{"compound": "Mg2Au on c-BN(001)", "method": "ML-r2SCAN with HSE06 band edges", "remark": "this method failed a lab check", "Ec − EF at the interface [eV]": 2.91}
{"compound": "FeAs/GaN(000-1) interface", "method": "ML-r2SCAN with HSE06 band edges", "remark": "this method failed a lab check", "Ec − EF at the interface [eV]": 0.81}
{"compound": "WC/GaN(0001) interface", "method": "ML-r2SCAN with HSE06 band edges", "remark": "this method failed a lab check", "Ec − EF at the interface [eV]": 0.87}
{"compound": "ZrH/3C-SiC(110) interface", "method": "ML-r2SCAN with HSE06 band edges", "remark": "this method failed a lab check", "Ec − EF at the interface [eV]": 0.53}
{"compound": "TiRu/Ge(001) interface", "method": "ML-r2SCAN with HSE06 band edges", "remark": "this method failed a lab check", "Ec − EF at the interface [eV]": 0.49}
{"compound": "ScGa on diamond(110)", "method": "ML-r2SCAN with HSE06 band edges", "remark": "this method failed a lab check", "Ec − EF at the interface [eV]": 4.27}
{"compound": "TaIr3/InP(001) interface", "method": "ML-r2SCAN with HSE06 band edges", "remark": "this method failed a lab check", "Ec − EF at the interface [eV]": 0.41}
{"compound": "Rh2Ge/c-BN(001) interface", "method": "ML-r2SCAN with HSE06 band edges", "remark": "this method failed a lab check", "Ec − EF at the interface [eV]": 3.58}
{"compound": "CaGe2/α-Ga2O3(0001) interface", "method": "ML-r2SCAN with HSE06 band edges", "remark": "this method failed a lab check", "Ec − EF at the interface [eV]": 0.38}
{"compound": "YCu2/4H-SiC(0001) interface", "method": "ML-r2SCAN with HSE06 band edges", "remark": "this method failed a lab check", "Ec − EF at the interface [eV]": 1.31}
{"compound": "TaIr on Cd2SeTe(001)", "method": "ML-r2SCAN with HSE06 band edges", "remark": "this method failed a lab check", "Ec − EF at the interface [eV]": 0.07}
{"compound": "ZrGa on O-terminated diamond(110)", "method": "ML-r2SCAN with HSE06 band edges", "remark": "this method failed a lab check", "Ec − EF at the interface [eV]": 3.39}
{"compound": "YAu/InGaP2(001) interface", "method": "ML-r2SCAN with HSE06 band edges", "remark": "this method failed a lab check", "Ec − EF at the interface [eV]": 0.48}
{"compound": "Er5Ga3/4H-SiC(0001) interface", "method": "ML-r2SCAN with HSE06 band edges", "remark": "this method failed a lab check; 4f levels left out", "Ec − EF at the interface [eV]": 1.09}
{"compound": "CuTe/GaN(10-10) interface", "method": "ML-r2SCAN with HSE06 band edges", "remark": "this method failed a lab check", "Ec − EF at the interface [eV]": 1.34}
{"compound": "PtSn4/AlP(110) interface", "method": "ML-r2SCAN with HSE06 band edges", "remark": "this method failed a lab check", "Ec − EF at the interface [eV]": 0.88}
{"compound": "ScCu2Ga/AlGaSb2(001) interface", "method": "ML-r2SCAN with HSE06 band edges", "remark": "this method failed a lab check", "Ec − EF at the interface [eV]": 0.23}
{"compound": "PtCoO2/InP(001) interface", "method": "ML-r2SCAN with HSE06 band edges", "remark": "this method failed a lab check", "Ec − EF at the interface [eV]": 0.26}
{"compound": "FeAs/AlGaSb2(110) interface", "method": "ML-r2SCAN with HSE06 band edges", "remark": "this method failed a lab check", "Ec − EF at the interface [eV]": 0.47}
{"compound": "TiPt3 on GaP(001)", "method": "ML-r2SCAN with HSE06 band edges", "remark": "this method failed a lab check", "Ec − EF at the interface [eV]": 1.18}
{"compound": "Zr6FeAl2/Si(001) interface", "method": "ML-r2SCAN with HSE06 band edges", "remark": "this method failed a lab check", "Ec − EF at the interface [eV]": 0.25}
{"compound": "YZn12/Ge(110) interface", "method": "ML-r2SCAN with HSE06 band edges", "remark": "this method failed a lab check", "Ec − EF at the interface [eV]": 0.50}
{"compound": "YSn3/3C-SiC(110) interface", "method": "ML-r2SCAN with HSE06 band edges", "remark": "this method failed a lab check", "Ec − EF at the interface [eV]": 0.67}
{"compound": "CuSe2/AlAs(001) interface", "method": "ML-r2SCAN with HSE06 band edges", "remark": "this method failed a lab check", "Ec − EF at the interface [eV]": 1.04}
{"compound": "EuSi2 on GaN(10-10)", "method": "ML-r2SCAN with HSE06 band edges", "remark": "this method failed a lab check", "Ec − EF at the interface [eV]": 0.74}
{"compound": "ScRe2/N-terminated diamond(001) interface", "method": "ML-r2SCAN with HSE06 band edges", "remark": "this method failed a lab check", "Ec − EF at the interface [eV]": 3.41}
{"compound": "NbRh/ZnTe(110) interface", "method": "ML-r2SCAN with HSE06 band edges", "remark": "this method failed a lab check", "Ec − EF at the interface [eV]": 1.03}
{"compound": "RhTe/SiGe(001) interface", "method": "ML-r2SCAN with HSE06 band edges", "remark": "this method failed a lab check", "Ec − EF at the interface [eV]": 0.76}
{"compound": "ZrNi2Si2/AlGaAs2(001) interface", "method": "ML-r2SCAN with HSE06 band edges", "remark": "this method failed a lab check", "Ec − EF at the interface [eV]": 0.97}
{"compound": "Sc3RuC4/ZnO(0001) interface", "method": "ML-r2SCAN with HSE06 band edges", "remark": "this method failed a lab check", "Ec − EF at the interface [eV]": -0.59}
{"compound": "ErAu/GaSb(001) interface", "method": "ML-r2SCAN with HSE06 band edges", "remark": "this method failed a lab check; 4f levels left out", "Ec − EF at the interface [eV]": 0.13}
{"compound": "BePd/ZnO(10-10) interface", "method": "ML-r2SCAN with HSE06 band edges", "remark": "this method failed a lab check", "Ec − EF at the interface [eV]": -0.15}